Properties predicted by machine learning for real and hypothetical materials (not first-principles results):

[ML-r2SCAN+rVV10] amorphous Mo59B41 oxide (remark: a learned potential made the glass): Young's modulus = 39.0 GPa
[ML-r2SCAN+rVV10] amorphous tellurium zinc indium oxide (Te0.56Zn0.23In0.21O1.665) (remark: a learned potential made the glass): Young's modulus = 55 GPa
[ML-r2SCAN] amorphous Ni-P-B (8 at.% P and 4 at.% B, balance Ni) (remark: a learned potential made the glass; the modulus is about 15% above a fully relaxed glass's): Young's modulus = 122 GPa
[ML-r2SCAN+rVV10] amorphous SiZrAlYON (17 at.% Si, 10.1 at.% Zr, 8.9 at.% Al, 4.5 at.% Y, 29.7 at.% O and 29.7 at.% N) (remark: a learned potential made the glass): Young's modulus = 150 GPa
[ML-r2SCAN+rVV10] amorphous tantalum hafnium lanthanum oxide (Ta0.56Hf0.24La0.2O2.18) (remark: a learned potential made the glass): Young's modulus = 99 GPa
[ML-r2SCAN+rVV10] amorphous Ta64Co36 oxynitride with 17% N (remark: a learned potential made the glass): Young's modulus = 109 GPa
[ML-r2SCAN+rVV10] amorphous Ge-Se-Sb (39 at.% Se and 18 at.% Sb, balance Ge) (remark: a learned potential made the glass): Young's modulus = 33.9 GPa
[ML-r2SCAN+rVV10] amorphous Sn-Sb-As (38 at.% Sb and 9 at.% As, balance Sn) (remark: a learned potential made the glass): Young's modulus = 39.6 GPa
[ML-r2SCAN] amorphous Co-B-Fe-Ti (29 at.% B, 27 at.% Fe and 12 at.% Ti, balance Co) (remark: a learned potential made the glass; the modulus is about 15% above a fully relaxed glass's): Young's modulus = 195 GPa
[ML-r2SCAN+rVV10] amorphous Zn95Sn5 oxide (remark: a learned potential made the glass): Young's modulus = 92 GPa
[ML-r2SCAN+rVV10] amorphous IGZO (Ga:Zn:In = 40:33:27) (remark: a learned potential made the glass): Young's modulus = 103 GPa
[ML-r2SCAN+rVV10] amorphous hafnium boron oxide (Hf0.51B0.49O1.755) (remark: a learned potential made the glass): Young's modulus = 101 GPa
[ML-r2SCAN+rVV10] amorphous Si0.355B0.645:H (38 at.% H, ρ = 2.651 g/cm³) (remark: a learned potential made the glass): Young's modulus = 244 GPa
[ML-r2SCAN+rVV10] amorphous As-Se-Ge (31 at.% Se and 28 at.% Ge, balance As) (remark: a learned potential made the glass): Young's modulus = 29.0 GPa
[ML-r2SCAN] amorphous W-Ni-Al-Mo (26 at.% Ni, 24 at.% Al and 11 at.% Mo, balance W) (remark: a learned potential made the glass; the modulus is about 15% above a fully relaxed glass's): Young's modulus = 180 GPa
[ML-r2SCAN+rVV10] amorphous Ti42C37Hf21 oxynitride with 20% N (remark: a learned potential made the glass): Young's modulus = 112 GPa
[ML-r2SCAN+rVV10] amorphous Sc-Y-O (cation ratio Sc:Y = 75:25) (remark: a learned potential made the glass): Young's modulus = 132 GPa
[ML-r2SCAN+rVV10] amorphous BON (44.8 at.% B, 31.5 at.% O and 23.8 at.% N) (remark: a learned potential made the glass): Young's modulus = 79 GPa
[ML-r2SCAN] amorphous Co-Hf-Fe (16 at.% Hf and 12 at.% Fe, balance Co) (remark: a learned potential made the glass; the modulus is about 15% above a fully relaxed glass's): Young's modulus = 149 GPa
[ML-r2SCAN+rVV10] amorphous tantalum germanium gallium zirconium oxide (Ta0.64Ge0.15Ga0.14Zr0.07O2.25) (remark: a learned potential made the glass): Young's modulus = 88 GPa
[ML-r2SCAN+rVV10] amorphous Ba-Zn-O (cation ratio Ba:Zn = 67:33) (remark: a learned potential made the glass): Young's modulus = 44.0 GPa
[ML-r2SCAN+rVV10] amorphous AlYSiON (19.2 at.% Al, 11 at.% Y, 10.6 at.% Si, 44.4 at.% O and 14.8 at.% N) (remark: a learned potential made the glass): Young's modulus = 133 GPa
[ML-r2SCAN] amorphous Fe-Co-P (25 at.% Co and 23 at.% P, balance Fe) (remark: a learned potential made the glass; the modulus is about 15% above a fully relaxed glass's): Young's modulus = 157 GPa
[ML-r2SCAN+rVV10] amorphous YTiON (27.3 at.% Y, 11.1 at.% Ti, 58.5 at.% O and 3.1 at.% N) (remark: a learned potential made the glass): Young's modulus = 116 GPa